Compound	Space group	Theory	Remark	Result
RhGe on c-BN(001)	-	ML-r²SCAN with HSE06 band edges	this method failed a lab check	electron barrier 3.47 eV
trigonal KTa2Co2BiSb2	P3m1	ML-DFT-r2SCAN	-	electronic permittivity by r2SCAN 16.6